As2P2S7 in P21/c by ML-DFT-r2SCAN -> isotope-pure κph at T = 300 K, averaged over directions (BTE, r2SCAN) 0.93 W m⁻¹ K⁻¹
KNa3Pt4As4S8 in P1, at 300 K by ML-DFT-r2SCAN -> isotopically pure lattice thermal conductivity 0.73 W m⁻¹ K⁻¹